| compound | symmetry | case | functional | remark | defect formation energy E_f (E_F at midgap, most favorable chemical potentials) [eV] |
|---|---|---|---|---|---|
| InAl7As8 | F-43m | interstitial H | an ML model of the study of a defect (r2SCAN+rVV10, against HSE06's band edges) | further charges may be stable | 1.91 |
| boron arsenide (BAs) | P6_3mc | point defect H_i | an ML model of the study of a defect (r2SCAN+rVV10, against HSE06's band edges) | further charges may be stable | 2.72 |